Estimates for ideal, clean interfaces

potassium peroxide (110) [Cmce] on indium monosulfide (100) [Pnnm] was studied in surrogate r²SCAN+rVV10, where its ideal work of separation (W_sep) equals 0.61 J m-2.

Within surrogate r²SCAN+rVV10, HfSiS(001) [P4/nmm] on Co₂MnAl(100) [Fm3̄m] is found to have an ideal work of separation (W_sep) of 1.83 J m-2.